Estimates, from a fitted model

The room-temperature ML-estimated atomic volume Ω for Au1 Na13 Tl3 is approximately 32.4 Å³.